Crystal & Theory & Remark & Work of adhesion (at most twice the metal's surface energy) [J/m²] \\
\hline
Ta(110) on V-ended V2AlC(0001) (211 MAX structure) & ML-r²SCAN+rVV10 & this method failed a lab check & 5.6 \\